ML-LDA predicts that MgCuTa4 (Cmmm, orthorhombic) has a predicted band gap of 0.00 eV.